Machine-learning estimates, not calculations

{"compound": "CaF2(111) on a TlInS2(0001) substrate", "method": "estimated r2SCAN+rVV10", "work of separation [J/m²]": 0.23}
{"compound": "CoSi(100) on an YN(100) substrate", "method": "estimated r2SCAN+rVV10", "remark": "this method failed a lab check: work of separation", "work of separation [J/m²]": 1.58}
{"compound": "HfTe5(010) on a Rh(110) substrate", "method": "estimated r2SCAN+rVV10", "work of separation [J/m²]": 2.04}
{"compound": "Al(111) on a Pt2Ge(11-21) substrate", "method": "estimated r2SCAN+rVV10", "work of separation [J/m²]": 3.33}
{"compound": "Sc(0001) in contact with Ti-terminated Ti3AlC2(0001)", "method": "estimated r2SCAN+rVV10", "remark": "this method has passed no lab check, and failed one on pairs that react", "work of separation [J/m²]": 3.11}
{"compound": "Fddd TiSi2(111) on P213 RuGe(100)", "method": "estimated r2SCAN+rVV10", "remark": "this method failed a lab check: work of separation", "work of separation [J/m²]": 3.13}
{"compound": "CuPd(110) on TaB(111) (CrB structure)", "method": "estimated r2SCAN+rVV10", "remark": "this method has passed no lab check, and failed one on pairs that react", "work of separation [J/m²]": 4.07}
{"compound": "TaSe3(001) on a Mo3Ge(110) substrate", "method": "estimated r2SCAN+rVV10", "work of separation [J/m²]": 2.54}